Estimates, from a fitted model

# ML-estimated ε_0; ML-estimated atomic volume [Å³]; ML-estimated formation enthalpy [eV per atom]
DyTiSbO₆ 19.1, 12.42, -2.88
Hf₇O₈N₄ [P-1, no. 2] 18.5, 11.95, -3.16
Sr₄GdB₃O₁₀ 10.7, 13.62, -3.25
SmSr2TaO6 26.9, 14.50, -3.45
Fe₂As₂HgO₇ 10.4, 13.57, -1.37
HoMoSbO₆ 19.5, 13.83, -2.44
LaNi₂TaO₆ 20.1, 11.48, -2.58
Al0.7B0.3N 9.5, 9.33, -1.46
La₀.₃Ca₀.₇MnO₃ 30.1, 10.88, -2.70
La₂NiSnO₆ 19.9, 12.78, -2.79
La1.2Sr2.7Ir0.1Ru0.9O7.31 22.1, 14.50, -2.75
Sr₂Ti(GeO₄)₂ 20.6, 14.37, -2.77
Fe₂.₅₆₅Sc₀.₂₈₅O₄ 22.5, 10.35, -1.92
Rb2P10H6S19 8.4, 21.8, -0.35
GaZrTaO₆ 27.3, 11.20, -3.08
Tb₂CaO₄ 21.0, 14.15, -3.68
Cr₀.₈₅Al₀.₁₅CuO₂ [R-3m, no. 166] 9.5, 10.77, -1.82
Sr₅Ta₂.₈₃Nb₁.₁₇O₁₅ 33.7, 13.38, -3.30
HfSnO4 [Pbcn] 15.7, 11.91, -2.92
Sm₂MgOsO₆ [P2₁/c, no. 14] 17.6, 11.95, -2.86
Sr₃Te₂B₆O₁₆ 9.0, 12.40, -2.55
Sr₀.₆Ca₀.₄MnO₃ [Pnma, no. 62] 37.8, 10.97, -2.56
Ba₀.₈₈Sr₀.₁₂MnO₃ 33.6, 13.09, -2.59
TbLuO3 20.6, 13.77, -3.87